Recall: the ML-estimated bulk modulus of PbCuO<sub>3</sub> is 88 GPa.
Recall: the ML-estimated bulk modulus of Lu<sub>2</sub>Sb<sub>2</sub>Sn is 66 GPa.
Recall: the ML-estimated bulk modulus of Nd6Zr6ZnSeO24 is 187 GPa.
Recall: the ML-estimated bulk modulus of NdMnAsO<sub>0.97</sub>F<sub>0.03</sub> (P4/nmm) is 78 GPa.